ML-r2SCAN gives rhombohedral Nd$_{6}$O$_{12}$Tc (R$\bar{3}$, rhombohedral) a static dielectric constant of 24.9.
ML-r2SCAN gives ScTaFePd (P4mm) a formation energy of -0.32 eV per atom.
ML-r2SCAN+rVV10 gives monoclinic C$_{6}$H$_{8}$O$_{2}$N$_{4}$S$_{2}$ (P2$_{1}$/c, monoclinic) a m$_{e}$* of 3.9 m_0.
ML-r2SCAN predicts that Ba in the Ir matrix (T = 600 K) has a ΔG$_{seg}$ at grain boundaries of -2.68 eV.
ML-r2SCAN+U gives tetragonal As$_{3}$O$_{13}$Ru$_{2}$ (P$\bar{4}$, tetragonal) an effective mass of a hole (m*$_{h}$) of 11.4 m_0.
ML-r2SCAN+rVV10 gives Al14P8Te9 (Pmm2) a bulk modulus of 54 GPa.
ML-r2SCAN+rVV10 predicts that the (310) surface of SbBr4 (P-43m) has a γ$_{surf}$ of 0.08 J m⁻².
ML-r2SCAN+U predicts that the (011) face of orthorhombic Cl$_{4}$MnNa$_{2}$ (Pbam, orthorhombic) (from the bulk band edges) has an ionization potential (IP) of 6.49 eV.
ML-r2SCAN+rVV10 predicts that amorphous Hf32Si30Al20Y18 oxynitride with 28% N (remark: a learned potential made the glass) has an E-modulus of 135 GPa.
ML-r2SCAN gives a neutral O-site vacancy in trigonal In$_{2}$O$_{4}$W (P$\bar{3}$m1, trigonal) (O-rich) a formation enthalpy of 4.75 eV.
ML-HSE06 gives a N self-interstitial in monoclinic AcH$_{8}$KN$_{4}$ (C2/c, monoclinic) (remark: further charges may be stable) a (0/-) defect level above the top of the valence band of 2.41 eV.
ML-r2SCAN gives a-Si–Sr–B–O–N (35.3 at.% Si, 2.8 at.% Sr, 2.4 at.% B, 24.4 at.% O and 35.1 at.% N) (remark: a learned potential made the glass) a static dielectric constant of 7.28.
ML-r2SCAN+rVV10 with HSE06 band edges predicts that the Hf(10$\bar{1}$0)/1L InSe junction (remark: this method failed a lab check) has an E$_{c}$ − E$_{F}$ at the interface of 0.99 eV.
ML-r2SCAN gives the (10$\bar{1}$7) face of rhombohedral Li$_{2}$Sn$_{2}$Te$_{3}$ (R$\bar{3}$m, rhombohedral) an ionization potential (IP) of 4.42 eV.
ML-r2SCAN+rVV10 gives Pm-3n W(111) on P-62m BaAs(10-10) (remark: this method failed a lab check) an ideal work of separation of 2.66 J m⁻².
ML-r2SCAN+rVV10 with HSE06 band edges predicts that Pt(001) on Li2SiO3(100) (lithium metasilicate structure) has an E$_{c}$ − E$_{F}$ at the interface of 3.98 eV.
ML-r2SCAN+rVV10 gives tetragonal BeGa$_{2}$GeN$_{4}$ (I$\bar{4}$, tetragonal) a formation energy of -0.73 eV per atom.
ML-r2SCAN+rVV10 predicts that the (11$\bar{2}$0) face of rhombohedral AlF$_{3}$ (R$\bar{3}$c, rhombohedral) has a γ$_{surf}$ of 1.15 J m⁻².
ML-r2SCAN with HSE06 band edges predicts that the TaB$_{2}$/AlN(000$\bar{1}$) contact (remark: this method failed a lab check) has an E$_{c}$ − E$_{F}$ at the interface of 2.46 eV.
ML-r2SCAN with HSE06 band edges gives Ca at the In position in cubic Al$_{3}$As$_{4}$In (P$\bar{4}$3m, cubic) (in the growth that favours it most) (remark: further charges may be stable) a ΔH$_{f}$ (E$_{F}$ = E$_{VBM}$ + E$_{g}$/2) of 1.71 eV.
ML-r2SCAN gives a neutral O-site vacancy in orthorhombic In$_{2}$Mo$_{3}$O$_{12}$ (O-rich) a formation enthalpy of 4.70 eV.
ML-r2SCAN with HSE06 band edges gives the MgIn/ZnS(001) contact (remark: this method failed a lab check) an E$_{c}$ − E$_{F}$ at the interface of 0.90 eV.
ML-r2SCAN+rVV10 with HSE06 band edges gives cubic ZrOS(100) on a rhombohedral RbLuO$_{2}$(0001) substrate, lattice match 2 a VBO (ZrOS − RbLuO$_{2}$) of -2.21 eV.
ML-r2SCAN+rVV10 with HSE06 band edges gives the Re(0001)/1L MoS$_{2}$ junction (remark: this method failed a lab check) an E$_{c}$ − E$_{F}$ at the interface of 0.60 eV.
ML-r2SCAN+rVV10 with HSE06 band edges predicts that the tetragonal VNi$_{3}$(001)/cubic Si(111) interface (remark: this method failed a lab check) has an E$_{c}$ − E$_{F}$ at the interface of 0.52 eV.
ML-HSE06 predicts that monoclinic As$_{6}$DyHg$_{6}$NaO$_{23}$ (P2$_{1}$/c, monoclinic) has an optical permittivity ε$_{opt}$ of 3.50.
ML-HSE06 gives monoclinic Ag$_{2}$Gd$_{2}$S$_{3}$Se (Cm, monoclinic) an estimated band gap of 2.02 eV.
ML-r2SCAN gives a-Hf–Ba–Sn–O (26.8 at.% Hf, 5.6 at.% Ba, 2.8 at.% Sn and 64.8 at.% O) (remark: a learned potential made the glass) a static dielectric constant of 17.0.
an ML model of the study of adsorption in HSE06+D4 (starting from r2SCAN+rVV10's structures) gives the (010) face of orthorhombic Cd$_{2}$GeN$_{4}$Sn (Pmn2$_{1}$, orthorhombic) an energy of adsorption of sulfur from D4-corrected HSE06 of -0.38 eV.
ML-r2SCAN gives Mn in the Ag matrix (T = 750 K) a ΔG$_{seg}$ at grain boundaries of -0.01 eV.
ML-HSE06 predicts that orthorhombic MgP$_{2}$S$_{9}$V$_{2}$ (Pnma, orthorhombic) has an optical permittivity ε$_{opt}$ of 5.51.
ML-G0W0 with spin-orbit coupling predicts that orthorhombic Bi$_{2}$OS$_{2}$ (Pnma, orthorhombic) has an estimated band gap of 1.71 eV.